Estimates, from a fitted model

Columns: ML-estimated bandgap [eV]; ML-estimated T_m [K]
Mn0.3TePb0.7: 0.51 1051
Gd2Si0.06Ge1.94O7: 5.33 1800
HfYb3I5Br6: 2.21 946
Tb5S10Se2Cl3: 2.00 1269
AlNaS2: 4.34 1269
NiHfGd2O6: 3.71 2439
Zn2InBrO3: 3.11 1552
Mo4Li3Rb6IO19: 3.85 1040